{"compound": "2L-FeHBr", "method": "ML-r²SCAN+rVV10", "remark": "this method failed a lab check", "work of separation W_sep [J/m²]": 0.244}
{"compound": "HfIr2Ni", "space_group": "P4/mmm", "method": "ML-r²SCAN", "compression modulus [GPa]": 262}
{"compound": "Al", "space_group": "Pm-3n", "system": "dilute Ge solute", "method": "ML-r²SCAN", "solution enthalpy referenced to the pure solute element [eV]": 0.60}
{"compound": "TiIr3/In2AsP (001) interface", "method": "ML-r²SCAN", "γ_int [J/m²]": 0.75}
{"compound": "O4SnTi", "space_group": "Cmmm", "method": "ML-r²SCAN+rVV10", "κ_L (avg., isotopically pure, 300 K, r2SCAN-BTE) [W m⁻¹ K⁻¹]": 18.4}
{"compound": "F3Lu", "space_group": "Pm-3m", "system": "lutetium self-interstitial (Lu_i), at the chemical potential limit most favorable to the defect", "method": "ML-r²SCAN with HSE06 band edges", "remark": "further charges may be stable", "defect formation energy at mid-gap [eV]": -1.36}
{"compound": "ilmenite-type CaSnO3 (0001)/cubic Cs2PbCl6 (100) heterojunction", "method": "ML-r²SCAN+rVV10 with HSE06 band edges", "valence band lineup (CaSnO3 measured from Cs2PbCl6) [eV]": 0.76}
{"compound": "Ti2Ga3/GaAs (001) interface", "method": "ML-r²SCAN with HSE06 band edges", "remark": "this method failed a lab check", "Schottky barrier Φ_n [eV]": 0.55}
{"compound": "O6Sn2Ti", "space_group": "Cmmm", "method": "ML-r²SCAN, quasi-harmonic to first order", "r²SCAN orientation-averaged coefficient of linear thermal expansion at 300 K [ppm/K]": 4.4}
{"compound": "CuO4W", "space_group": "P2_1/c", "method": "ML-r²SCAN+U and HSE06", "total (electronic + ionic) dielectric constant": 40.9}
{"compound": "Cs4Na3O6V", "space_group": "C2/c", "method": "ML-r²SCAN", "remark": "without LO-TO splitting", "maximum zone-center phonon frequency (no LO-TO splitting) [cm-1]": 768}
{"compound": "Re9Co7", "space_group": "Pm-3m", "method": "ML-r²SCAN, quasi-harmonic to first order", "r²SCAN orientation-averaged coefficient of linear thermal expansion at 300 K [ppm/K]": 6.5}